Properties predicted by machine learning for real and hypothetical materials (not simulated directly).

## cubic Mn₇Fe₇Si₇Sn₁₁Ru [F4̄3m]
ML-r²SCAN results
universal anisotropy index: 0.166

## rhombohedral Sm₂Ti₃P [R3̄m]
ML-r²SCAN results
universal anisotropy index: 0.48

## SrRhIn3Sn [Pmma]
ML-r²SCAN results
universal anisotropy index: 0.47

## rhombohedral Rb₃In₂Ga₉SiAg₂Te₁₈ [R3]
ML-r²SCAN results
universal anisotropy index: 0.35

## AsTiGe2Te8 [I-4m2]
ML-r²SCAN results
universal anisotropy index: 1.65

## tetragonal CaSc₂GeSi [P4/nmm]
ML-r²SCAN results
universal anisotropy index: 0.32

## rhombohedral Ta₂CoAl₃ [R3̄m]
ML-r²SCAN results
universal anisotropy index: 0.0234

## triclinic Ge₂₂H₂₄Al₂O₁₆ [P1̄]
ML-r2SCAN+rVV10 results
universal anisotropy index: 2.82